Crystal	Symmetry	Functional	Remark	Result
V$_3$Pd on a Ga$_2$AsSb(001) substrate	-	ML-r2SCAN with HSE06 band edges	this method failed a lab check	Schottky barrier to the conduction band 0.18 eV
amorphous Se64Ta26Zr10 oxynitride with 23% N	-	ML-DFT (r2SCAN)	a learned potential made the glass	energy of formation per atom -1.80 eV/atom
In$_4$Ag$_4$Ca	I4/m	ML-DFT (r2SCAN)	-	intraband plasma frequency 4.92 eV
non-crystalline Hf$_{0.63}$Al$_{0.37}$O$_{0.575}$N$_{0.827}$	-	ML-r2SCAN with HSE06's shift	a learned potential made the glass; this method failed a lab check	predicted optical gap E$_{opt}$ from Tauc extrapolation 3.37 eV